Machine-learning estimates, not calculations

ML-estimated r2SCAN+rVV10 predicts that the MoN(10−11)/Sb(0001) interface (remark: this method has passed no lab check, and failed one on pairs that react) has a work of separation of 1.58 J/m².

ML-estimated r2SCAN+rVV10 predicts that P4/mmm NbIr(110) on P4/nmm BiOCl(001) (remark: this method failed a lab check: work of separation) has a work of separation of 1.05 J/m².

ML-estimated r2SCAN+rVV10 gives the VN(110)/Ca(111) interface (remark: this method has passed no lab check, and failed one on pairs that react) a work of separation of 2.64 J/m².

ML-estimated r2SCAN+rVV10 gives Im-3m V(110) on I-42d CuGaTe2(110) (remark: this method failed a lab check: work of separation) a work of separation of 2.51 J/m².

ML-estimated r2SCAN+rVV10 predicts that Pt3Sn(111) on LaInO3(001) (orthorhombic perovskite structure) (remark: this method failed a lab check: a work of adhesion's change between two substrates) has a work of separation of 1.56 J/m².

ML-estimated r2SCAN+rVV10 gives BaPdS2(110) on top of SrH2(001) a work of separation of 0.88 J/m².

ML-estimated r2SCAN+rVV10 gives V3Ge(100) on top of Si2CN4(100) (remark: this method failed a lab check: work of separation) a work of separation of 2.24 J/m².

ML-estimated r2SCAN+rVV10 gives ZrPtGe(100) on top of PdAs2(110) a work of separation of 3.09 J/m².

ML-estimated r2SCAN+rVV10 gives LiGa(110) on top of Y5Si3(10-10) a work of separation of 1.89 J/m².

ML-estimated r2SCAN+rVV10 predicts that Nb(110) on top of BaSe3(100) (remark: this method failed a lab check: work of separation) has a work of separation of 3.48 J/m².

ML-estimated r2SCAN+rVV10 predicts that K3As(0001) on top of MgB7(001) has a work of separation of 1.2 J/m².

ML-estimated r2SCAN+rVV10 predicts that Ac(111) on top of InP(110) (remark: this method failed a lab check: work of separation) has a work of separation of 1.74 J/m².

ML-estimated r2SCAN+rVV10 predicts that Ra(110) on top of LuPO4(100) (remark: this method failed a lab check: work of separation) has a work of separation of 0.58 J/m².

ML-estimated r2SCAN+rVV10 predicts that VB2(10-12) on top of cubic GeTe(111) (remark: this method failed a lab check: work of separation) has a work of separation of 2.39 J/m².

ML-estimated r2SCAN+rVV10 gives ScTaO4(110) on top of tetragonal HfO2(100) a work of separation of 2.95 J/m².

ML-estimated r2SCAN+rVV10 predicts that Ni3S2(01-12) on top of Ga(001) has a work of separation of 2.48 J/m².